Estimates, from a fitted model

For each compound: ML-estimated atomic volume [Å³ per atom]; ML-estimated thermal conductivity [W/(m K)]
AuBi5Li2O11, 14.4 1.2
Bi5Ca5O14, 15.0 2.0
C2CaNiO6, 10.4 4.9
Co4Eu, 14.7 15
FFeLiO4Te (P-1), 11.8 2.9
CuF2H5N2OPd4, 10.5 3.1
Eu3FeO9W, 12.3 3.0
Gd2IO4Y, 18.1 2.4
AgF3NSb, 16.1 0.50
As2AuNd, 21 13
Br6NiRb4, 35 0.58
I6O2Sr5, 34 0.9
BaPd9Si4 (I4/mcm), 15.9 16
Cu2P2Sr, 17.1 17
Cs2TiF6O10, 16.9 0.78
O3PSSb, 16.5 2.1
BaBiK3O14P4, 15.3 1.2
Cl2Co2O3Te, 16.9 2.0
LaN7Si4Sr, 12.0 4.6
Na0.15Li0.85F, 9.0 6.2
F6H4In6NaS2, 16.8 0.9
LiO9S2V, 12.2 2.5
CuH6Na3O3, 10.8 2.2
K1.7Rb0.3NaMoF6, 15.8 1.5
K2Nb2O21S4Sm2, 14.1 1.8
Bi2CaSr2, 38 1.2
Co3As2H20C12Cl8O2, 13.4 1.6
I2Mg3Si, 28 1.5
Ca2H5C2S2N5O8, 10.9 1.2
Br15K2Ru3Se, 31 0.55
C2O3, 12.3 4.5
SrCa2Al2N4, 14.0 2.8